Estimates only: a machine-learned model predicted what each named method would give, and no value below is a calculation or measurement. Some random noise has been added.

If you need the association energy (neutral pair from neutral constituents, > 0 is attractive) for Ni substituting for Si complexed with interstitial Au in zinc-blende GeSi (modeled as an ordered alloy), ML-estimated hybrid DFT (HSE06) gives 1.52 eV.
Density functional theory with ML-estimated hybrid DFT (HSE06) puts the trap binding energy (last interstitial only, all species neutral, positive if trapped) for a vacant site bordered by four Ge in substitutional positions in diamond cubic Si with a single Zn interstitial attached at 5.17 eV.
Note on the Na_Si-Oᵢ associate in diamond cubic Si: complex binding energy (neutral defects, positive = bound) with ML-estimated hybrid DFT (HSE06) is about 1.9 eV.
Note on Cl on Ge's site next to interstitial S in diamond-cubic Ge (Fd-3m): binding energy of the complex (neutral defects, positive means attraction) with ML-estimated hybrid DFT (HSE06) is 2.4 eV.
The capture energy (drop in energy on adding one neutral interstitial to the neutral cluster) for the complex formed when the Cu_i defect joins the vacancy-centred B2V cluster in diamond cubic Si, according to ML-estimated hybrid DFT (HSE06), is 3.35 eV.
The ML-estimated hybrid DFT (HSE06) number for the interstitial trapping energy (energy before capture minus energy after, neutral charge states throughout) of the complex formed when interstitial Al joins the vacancy-centred ZnV cluster in Ge is 4.7 eV.
What does ML-estimated hybrid DFT (HSE06) give for the interstitial trapping energy (energy before capture minus energy after, neutral charge states throughout) of the complex formed when the H interstitial joins a vacancy with one Se on neighbouring lattice sites in Si-I? about 2.7 eV.
Property: sequential binding energy (energy with which the preformed neutral cluster holds one further neutral interstitial); system: the defect in diamond cubic Si (Fd-3m) made by adding the Sc_i defect to a vacancy whose nearest neighbours include two As; ML-estimated hybrid DFT (HSE06) value: 3.1 eV.
Note that the ML-estimated hybrid DFT (HSE06) capture energy (drop in energy on adding one neutral interstitial to the neutral cluster) for the complex formed when one Zr atom in an interstitial position joins the Zn3V cluster in diamond-cubic germanium (No. 227) is 2.3 eV.
